Q: What does ML-r²SCAN give for ScCoB₄ (Cmmm)?
A: The ħω_p is 3.04 eV.

Task: estimate the ML-r2SCAN+rVV10 result for amorphous Si84Cu16 oxide (remark: a learned potential made the glass).
Answer: density ρ 2.50 g/cm³

Task: estimate the ML-r2SCAN+rVV10 with HSE06 band edges result for SmRh(111) on GeS(001) (remark: this method failed a lab check; 4f levels left out).
Answer: Schottky barrier height for electrons 0.98 eV

Q: What does ML-r²SCAN give for Sr6La2Al4O15 (Cc)?
A: The high-frequency dielectric constant is 3.49.